Crystal & Space group & Case & Theory & Remark & Result \\
\hline
MgHfAgIn & I4/m & - & ML-r2SCAN meta-GGA & - & estimated VBM–CBM gap 0.0 eV \\
LaB2O4F & Pbca, no. 61 & Vac_B & ML-DD-RSH-CAM & further charges may be stable & acceptor level (−1/0) above E_v 4.2 eV \\
LaV3Zn2In2O14 & P-1 & - & ML-HSE06 hybrid DFT & - & optical permittivity ε_opt 3.9 \\
R-3m KErS2(10-14) on F-43m BN(110) & - & - & ML-r²SCAN+rVV10 with HSE06 band edges & 4f levels left out & valence-band edge of the film above that of the substrate 1.5 eV \\
amorphous La67Si25W8 oxynitride with 47% N & - & - & ML-r²SCAN+rVV10 & a learned potential made the glass & Young modulus 85 GPa \\
Ti5VGe10Mo2N24 & P4/mmm, no. 123 & - & ML-r2SCAN meta-GGA & - & free-carrier plasma frequency 1.6 eV \\
LaBi3O6 & P21, no. 4 & Bi_i, in the growth environment that most promotes this defect & ML-r²SCAN with HSE06 band edges & further charges may be stable & midgap formation energy 2.0 eV \\
Mn6Co6Si5Bi3 & P-6, no. 174 & - & ML-r2SCAN meta-GGA & - & shear modulus G 51 GPa \\